Estimated by a model fitted to DFT

[ML-HSE06 hybrid DFT] β-Ga2O3 (space group C2/m), Ge on Ga's site next to interstitial F: binding energy (positive if they attract) (Ge_Ga(+1) + F_i(0) → Ge_Ga–F_i(+1)) = -0.07 eV
[ML-estimated HSE06 hybrid DFT] wurtzite AlN (space group #186), (Sc_Al + Mn_i) complex (remark: shallow levels aren't counted): transition level above valence band (+3/+2) = 0.66 eV
[ML-estimated HSE06 hybrid DFT] HfO2 (space group Pca21), Se on O's site next to a vacancy of O (remark: shallow levels aren't counted): transition level above valence band (+6/+4) = 0.51 eV
[estimated HSE06 hybrid DFT] Si-I, (Cu_Si + Cu_i) complex: binding energy (positive if they attract) (Cu_Si(-2) + Cu_i(+1) → Cu_Si–Cu_i(-1)) = 1.4 eV